formula  symmetry  system  method  remark  result
AlAs/In<sub>0.8125</sub>Ga<sub>0.1875</sub>P heterostructure, (110) orientation, at the in-plane lattice constant of Ge  -  -  ML-HSE06 + spin-orbit coupling  this method failed a lab check  conduction band offset of In<sub>0.8125</sub>Ga<sub>0.1875</sub>P with respect to AlAs -0.15 eV
a-Al<sub>0.79</sub>Si<sub>0.21</sub>O<sub>x</sub>  -  -  ML-r2SCAN meta-GGA  a learned potential made the glass  ΔE<sub>f</sub> -3.07 eV/atom
Rh(111) on Cu2O(111) (cuprite structure)  -  -  ML-r2SCAN+rVV10 with HSE06 band edges  -  n-SBH 1.09 eV
a-B<sub>0.42</sub>Co<sub>0.36</sub>Mo<sub>0.22</sub>  -  -  ML-r2SCAN meta-GGA  a learned potential made the glass; the modulus is about 15% above a fully relaxed glass's  tensile modulus 243 GPa
film of WNi<sub>4</sub> on Si(111), with Sb segregation  -  -  ML-r2SCAN meta-GGA  -  interfacial energy -0.23 J m-2
cubic Sr<sub>2</sub>NiNbO<sub>6</sub>  Fm-3m, cubic  -  ML-r2SCAN+U  -  estimated VBM–CBM gap 0.00 eV
Ni(111)/1L-BiOBr contact  -  -  ML-r2SCAN+rVV10  -  work of separation without relaxation 0.53 J m-2
bilayer AsSe2  -  -  ML-r2SCAN+rVV10  this method failed a lab check  work of adhesion 0.303 J m-2
rhombohedral CdCl<sub>2</sub>(0001) grown on orthorhombic Ni<sub>2</sub>Ge(100)  -  -  ML-r2SCAN+rVV10  this method failed a lab check  interfacial work of separation 0.46 J m-2
NiTe<sub>2</sub>/1L-GaSe contact  -  -  ML-r2SCAN+rVV10  -  work of separation without relaxation 0.26 J m-2
orthorhombic Nb<sub>2</sub>SbO<sub>6</sub>  Pmmm, orthorhombic  -  ML-r2SCAN meta-GGA  -  estimated VBM–CBM gap 0.00 eV
trigonal KAgSeO<sub>4</sub>  P31c, trigonal  (10-12) face  ML-r2SCAN meta-GGA  -  specific surface energy 0.31 J m-2
KTlTc2O8  P-1  -  ML-r2SCAN meta-GGA  without LO-TO splitting  highest-frequency Γ mode without LO–TO splitting 969 1/cm
tetragonal ZnV<sub>2</sub>O<sub>6</sub>  P4<sub>2</sub>/mnm, tetragonal  antisite vanadium on the Zn sublattice  ML-DD-RSH-CAM  further charges may be stable  transition level ε(+/0) measured from the VBM 2.08 eV
BaCa3Rh  P63/mmc  (11-20) surface  ML-r2SCAN meta-GGA  -  vacuum work function 2.56 eV
trigonal Al<sub>2</sub>Ti<sub>2</sub>HfSi<sub>2</sub>O<sub>13</sub>  P312, trigonal  -  ML-r2SCAN meta-GGA  without LO-TO splitting  highest-frequency Γ mode without LO–TO splitting 1029 1/cm